Estimated by a model fitted to DFT

Sn (100) (I41/amd) on PrMg (110) (Pm-3m) / ML-estimated r2SCAN+rVV10 / interfacial work of separation: 1.86 J/m2